# Surrogate-model predictions for known or invented materials (not simulated directly)

With ML-r²SCAN+rVV10, we obtain for HfZnSr2Se5 (space group Cmc2_1, orthorhombic) an E_f of -1.75 eV per atom.